Approximate values from a learned model for real and hypothetical materials (not calculations).

- YIrP2 (Pnma): ML-DFT-r2SCAN unscreened Drude ħω_p 2.06 eV